Estimates for ideal, clean interfaces

compound; method; remark; result
α-Tl (10-10)/tetragonal Sn (100); estimated r2SCAN+rVV10; -; work of separation per unit area 0.87 J m-2
Im-3m Cs(110) on Fm-3m ScB12(110); estimated r2SCAN+rVV10; -; work of separation per unit area 1.29 J m-2
PbFCl-type LaSF (001)/trigonal BaMg2Sb2 (0001); estimated r2SCAN+rVV10; -; work of separation per unit area 0.75 J m-2
hexagonal TaSi2 (10-10)/orthorhombic PrScO3 (001); estimated r2SCAN+rVV10; this method failed a lab check: work of separation; work of separation per unit area 2 J m-2
tetragonal MnAl (201)/monoclinic MoO2 (010); estimated r2SCAN+rVV10; -; work of separation per unit area 2.48 J m-2
tetragonal TiGa3 (101)/hexagonal Ru (0001); estimated r2SCAN+rVV10; -; work of separation per unit area 4.15 J m-2
R-3m Bi2Te3(0001) on P21/c Ba2Bi2O5(10-1); estimated r2SCAN+rVV10; -; work of separation per unit area 0.28 J m-2
I41/amd MoB(001) on I-42m Cu2CdSnS4(001); estimated r2SCAN+rVV10; this method failed a lab check: work of separation; work of separation per unit area 1.02 J m-2
tetragonal Hf2Ge (101)/cubic BaSnO3 (100); estimated r2SCAN+rVV10; this method failed a lab check: work of separation; work of separation per unit area 2.95 J m-2
orthorhombic Y3Ge5 (010)/AlB2-type ThNi2 (10-10); estimated r2SCAN+rVV10; -; work of separation per unit area 3.41 J m-2
monoclinic Hf2Te (100)/hexagonal NbB2 (11-20); estimated r2SCAN+rVV10; -; work of separation per unit area 2.6 J m-2
γ-Ni (111)/trigonal CaCd2As2 (0001); estimated r2SCAN+rVV10; this method failed a lab check: work of separation; work of separation per unit area 1.77 J m-2
anti-ThCr2Si2-type La2BiO2 (103)/hexagonal PbI2 (0001) [4H polytype]; estimated r2SCAN+rVV10; this method failed a lab check: work of separation; work of separation per unit area 0.5 J m-2
full-Heusler Co2FeAl (100)/orthorhombic CuTe (001); estimated r2SCAN+rVV10; -; work of separation per unit area 1.99 J m-2
C49 ZrSi2 (021)/cubic Co2MnSi (110); estimated r2SCAN+rVV10; -; work of separation per unit area 3.25 J m-2
trigonal Ta2C (01-11)/rutile-type RuO2 (110); estimated r2SCAN+rVV10; -; work of separation per unit area 3.65 J m-2
CsCl-type HoRh (110)/body-centered cubic Li (110); estimated r2SCAN+rVV10; -; work of separation per unit area 1.82 J m-2
trigonal Ag2F (01-11)/cubic MgPd (110); estimated r2SCAN+rVV10; -; work of separation per unit area 2.14 J m-2
Re (0001) in contact with corundum-structured In2O3 (01−12); estimated r2SCAN+rVV10; this method failed a lab check: a work of adhesion's change between two substrates; interface separation energy 2.24 J m-2
CsCl-type HoMg (100)/body-centered cubic Li (100); estimated r2SCAN+rVV10; -; work of separation per unit area 1.32 J m-2
cubic VN (100)/Cu3Au-type VIr3 (100); estimated r2SCAN+rVV10; -; work of separation per unit area 3.3 J m-2
cubic HfN (100)/face-centered cubic Pt (111); estimated r2SCAN+rVV10; -; work of separation per unit area 4.36 J m-2
F-43m BP(111)A on Pmc21 AlInN2(010) [wurtzite (10-10)]; estimated r2SCAN+rVV10; -; work of separation per unit area 3.36 J m-2
W (110) in contact with WO3 (−101); estimated r2SCAN+rVV10; this method failed a lab check: a work of adhesion's change between two substrates; interface separation energy 1.37 J m-2